README: all listed values are machine-learned estimates of what the stated method would give and should not be cited as calculations or measurements. Some random noise has been added.

If surrogate HSE06 is used for a complex of a single O atom replacing Si and Sc on the Si sublattice at nearest-neighbour separation in Si (Fd-3m), the resulting binding energy (energy released when two neutral defects form a neutral pair) is 2.9 eV.
The short answer is that the surrogate HSE06 pair dissociation energy (energy needed to split the neutral pair into isolated neutral defects) for one Li atom in an interstitial position next to Ag on the Ge sublattice in SiGe, ordered as zinc blende (the real alloy is random) is 1.3 eV.
System: the first-neighbour pair formed by the Ta-on-Si substitution and a single vanadium atom replacing Si in silicon; functional: surrogate HSE06; pair dissociation energy (energy needed to split the neutral pair into isolated neutral defects): about 2.27 eV.
Going by surrogate HSE06, the complex binding energy (sum of the two neutral formation energies minus that of the neutral pair) for an extra vanadium atom between lattice sites as a nearest neighbour of a single Zn atom replacing Ge in SiGe (F-43m) should be 1.73 eV.
The surrogate HSE06 result for the overall cluster binding energy (all species neutral, positive when more stable than the fully separated parts) of a monovacancy with two Al and one In substituted in its first shell in Si is 4.0 eV.
Within the surrogate HSE06 approximation, the binding energy (energy released when two neutral defects form a neutral pair) for the O_i defect with Fe substituting for Ge as its nearest neighbour in germanium takes the value 0.2 eV.
Turning to a complex of substitutional Cr on the Si site and Cu at an interstitial site at nearest-neighbour separation in silicon (remark: all defects neutral), the surrogate HSE06 pair binding energy amounts to 2.5 eV.
For a single Fe atom replacing Si paired with the Li_Si substitutional defect at nearest-neighbour distance in Si, the defect-pair binding energy (all species neutral, positive for attraction) at the surrogate HSE06 level of theory is 1.45 eV.
